Machine-learning estimates for real and hypothetical materials (not simulated directly)

With ML-r2SCAN, we obtain for a neutral C monovacancy in Hf2CS (P6_3/mmc, hexagonal) (in the carbon-rich limit) a defect formation enthalpy ΔHf of 3.52 eV.
Calculations on amorphous ZrO2 with a crystalline NbTiC2 metal gate, interfacial oxygen 2 nm⁻² with ML-r2SCAN (remark: a learned potential made the glass; this method failed a lab check) yield a gate electrode EWF of 4.50 eV.
With ML-r2SCAN, we obtain for the (110) surface of Ho5CuS4 (C2/m) a surface energy γ of 1.06 J m⁻².
With ML-r²SCAN+rVV10 with HSE06 band edges, we obtain for tetragonal Dy2O2Te(103) with an orthorhombic Sc2Te3(001) overlayer (remark: 4f levels left out) a valence band step from the substrate to the film of 0.72 eV.